Q: What does ML-DFT (r2SCAN) give for Ti5PdIn4 (space group P2/m)?
A: The predicted E_gap is 0.0 eV.